# A fitted model's guesses (not calculations)

When the (100) facet of Lu3AsSe3 (I4_132, cubic) (from the bulk band edges) is calculated with ML-r2SCAN, the ionization potential (IP) is 4.96 eV.
We ran ML-r2SCAN+U on the (110) facet of MnAl2O4 (manganese aluminum oxide) (Fd-3m, cubic) (from the bulk band edges) and found that its ionization potential (IP) is 5.75 eV.
We ran ML-r2SCAN+rVV10 on the (11-1) facet of C2H10F10N2Np2 (C2/c, monoclinic) (from the bulk band edges) and found that its ionization potential (IP) is 6.17 eV.
We ran ML-HSE06 on the (201) facet of Mg3TaSb3O12 (Pm, monoclinic) (from the bulk band edges) and found that its ionization potential (IP) is 6.83 eV.
When the (100) facet of K6Ir2O9 (Pmmn, orthorhombic) (from the bulk band edges) is calculated with ML-r2SCAN, the ionization potential (IP) is 3.53 eV.
We ran ML-HSE06 on the (110) surface of BaFeO(BO3) (Ccc2) (from the bulk band edges) and found that its ionization potential (IP) is 6.00 eV.
When the (001) surface of Na4PbGe2Te6 (C2) (from the bulk band edges) is calculated with ML-r2SCAN, the ionization potential (IP) is 4.13 eV.
When the (111) facet of MgPdPt2O6 (Cmmm, orthorhombic) (from the bulk band edges) is calculated with ML-HSE06, the ionization potential (IP) is 6.44 eV.
We ran ML-r2SCAN+rVV10 on the (01-11) surface of Mg3Sb2 (P-3m1) (from the bulk band edges) and found that its ionization potential (IP) is 4.11 eV.
When the (010) facet of SnZrO4 (P-1, triclinic) (from the bulk band edges) is calculated with ML-HSE06, the ionization potential (IP) is 8.13 eV.
We ran ML-HSE06 on the (201) facet of CoO2 (cobalt dioxide) (Pa-3, cubic) (from the bulk band edges) and found that its ionization potential (IP) is 7.98 eV.
We ran ML-r2SCAN on the (101) facet of Zr2Pd2GaBi (I-42d, tetragonal) (from the bulk band edges) and found that its ionization potential (IP) is 4.17 eV.